Machine-learning estimates, not calculations

[ML-predicted HSE06] bixbyite Sc2O3, Fe(Sc) diffusing via V(Sc) in the -4 charge state: energy barrier for diffusion (excluding formation) = 2.24 eV
[ML-predicted HSE06] HfO2, diffusing S interstitials carrying total charge 0, polar orthorhombic: migration barrier = 1.1 eV
[ML-r2SCAN] TiO2, Br interstitial, q = +3, rutile: migration energy = 1.15 eV
[estimated r2SCAN] InGaZnO4 [P2/m], Ta_i in the +4 charge state, ordered crystalline: migration barrier = 1.43 eV
[estimated HSE06] MoS2 [P63/mmc], calcium migration by the interstitial mechanism, bulk 2H, charge +2: migration energy = 1.32 eV
[ML-predicted r2SCAN] zinc-blende ZnSe, Mn substituting Zn and migrating via a Zn vacancy, q = -2: diffusion barrier = 1.38 eV
[ML-estimated r2SCAN] C, F substituting C and migrating via a C vacancy with charge -1, diamond-cubic: migration barrier = 5.17 eV
[ML-estimated HSE06] hexagonal La2O3, Pd(i) in the +2 charge state: long-range migration barrier = 1.5 eV
[estimated r2SCAN] zircon, ZrSiO4, C_O with a neighbouring V_O with charge +2: rate-limiting migration barrier = 2.35 eV
[ML-r2SCAN] InGaAs2, I on interstitial sites [+1], ordered zinc-blende: long-range migration barrier = 0.82 eV
[ML-r2SCAN] GaSb [F-43m], Si_Ga–V_Ga complex in the +2 charge state, zinc-blende: migration energy = 1.89 eV
[surrogate HSE06] SiC [F-43m], In interstitial with charge +1, 3C: kinetic barrier to long-range diffusion = 1.8 eV
[ML-estimated r2SCAN] WC-type TaN, N-site Ti with an adjacent N vacancy: migration barrier = 4.79 eV
[ML-predicted r2SCAN] ZrO2 [P42/nmc], vacancy-mediated Te diffusion, tetragonal, on O's site, paired with a vacancy of O, charge 0: migration barrier = 3.27 eV
[ML-HSE06] rutile SnO2, 0 state of the Fe_Sn–V_Sn complex: migration barrier = 3.19 eV
[ML-r2SCAN] CaF2 [Fm-3m], interstitial Au diffusion, fluorite-type, charge +3: migration barrier = 2.22 eV
[estimated HSE06] Y2O3 [Ia-3], P migration by the vacancy mechanism, bixbyite, on O's site, paired with a vacancy of O, charge +1: migration barrier = 2.01 eV
[surrogate r2SCAN] In2O3 [Ia-3], As hopping via vacancies, bixbyite, on In's site, paired with a vacancy of In, charge -1: kinetic barrier to long-range diffusion = 2.58 eV
[surrogate r2SCAN] AlN [P63mc], Re(Al) diffusing via V(Al) carrying total charge -2, wurtzite: migration barrier = 2.86 eV
[ML-predicted r2SCAN] LaAlO3 [R-3c], Be migration by the interstitial mechanism, rhombohedral, charge +2: energy barrier for diffusion (excluding formation) = 1.31 eV
[ML-r2SCAN] WSe2 [P63/mmc], Ge migration by the interstitial mechanism, bulk 2H, charge +2: energy barrier for diffusion (excluding formation) = 1.37 eV
[ML-predicted r2SCAN] Si2N2O [Cmc21], +2 state of diffusing Ag interstitials, orthorhombic: rate-limiting migration barrier = 0.69 eV
[ML-estimated r2SCAN] SiO2, Cr interstitial in charge state +1, α-quartz: diffusion barrier = 0.36 eV
[estimated HSE06] Ge [Fd-3m], Mo_Ge bound to a nearest-neighbour Ge vacancy, q = +3, diamond-cubic: hopping barrier for long-range diffusion = 1.72 eV